Rough figures, taken from calculations and perturbed at random

Crystal	Symmetry	System	Functional	Remark	Result
HfZrO4	Pc	C_O-Si_Hf complex, an ordered alloy	approximate HSE06	-	E_C − ε(+4/+2) 2.15 eV
monoclinic HfO2	P21/c	complex of La at a site normally held by Hf and substitutional Al on the Hf site at nearest-neighbour separation	approximate HSE06	the host may rearrange around Al_Hf–La_Hf(0)	E_C − ε(0/-2) 4.47 eV